| Compound | Theory | Remark | Unrelaxed work of separation [J/m^2] |
|---|---|---|---|
| Cr3Ta on amorphous HfO2 with 2 O/nm² between them | ML-r²SCAN | a learned potential made the glass | 3.23 |
| Ir₃Tc/a-HfO₂ | ML-r²SCAN | a learned potential made the glass | 2.13 |
| Ru₃Tl/a-HfO₂ | ML-r²SCAN | a learned potential made the glass | 0.58 |
| MnLa/a-HfO₂, interfacial oxygen 4.5 nm⁻² | ML-r²SCAN | a learned potential made the glass | 3.15 |
| largely disordered SrW/a-HfSiO₄ | ML-r²SCAN | a learned potential made the glass | 2.83 |
| crystalline Ti₃AlC₄/a-HfO₂ | ML-r²SCAN | a learned potential made the glass | 3.55 |
| crystalline Ti3ZrN4 on amorphous HfSiO4 | ML-r²SCAN | a learned potential made the glass | 1.14 |
| V3Ga on amorphous Al2O3 | ML-r²SCAN | a learned potential made the glass | 1.54 |
| crystalline V₃WN₄/a-Al₂O₃ | ML-r²SCAN | a learned potential made the glass | 1.36 |
| Pt₃Re/a-SiO₂ | ML-r²SCAN | a learned potential made the glass | 0.47 |
| LuTa/a-ZrO₂ | ML-r²SCAN | a learned potential made the glass | 4.28 |
| crystalline ZrTaN₂/a-HfO₂, interfacial oxygen 7 nm⁻² | ML-r²SCAN | a learned potential made the glass | 4.58 |
| Pt3Rh on amorphous HfSiO4 | ML-r²SCAN | a learned potential made the glass | 0.79 |
| Ga₃Cu/a-Al₂O₃ | ML-r²SCAN | a learned potential made the glass | 0.65 |
| crystalline Mo3Pt on amorphous SiO2 | ML-r²SCAN | a learned potential made the glass | 1.56 |
| largely disordered Al₃Ti/a-HfO₂ | ML-r²SCAN | a learned potential made the glass | 2.27 |
| crystalline Al₃Re/a-ZrO₂ | ML-r²SCAN | a learned potential made the glass | 2.48 |
| AgAl/a-HfO₂, interfacial oxygen 7 nm⁻² | ML-r²SCAN | a learned potential made the glass | 4.08 |
| Hf3Lu on amorphous Al2O3 with 2 O/nm² between them | ML-r²SCAN | a learned potential made the glass | 3.65 |
| MoSc on amorphous HfO2 with 4.5 O/nm² between them | ML-r²SCAN | a learned potential made the glass | 3.80 |
| Ca3Al on amorphous HfSiO4 | ML-r²SCAN | a learned potential made the glass | 2.71 |
| Pb3Ni on amorphous ZrO2 with 2 O/nm² between them | ML-r²SCAN | a learned potential made the glass | 1.18 |
| crystalline Ga3Mg on amorphous ZrO2 with 7 O/nm² between them | ML-r²SCAN | a learned potential made the glass | 3.49 |
| PdPb/a-Al₂O₃ | ML-r²SCAN | a learned potential made the glass | 0.21 |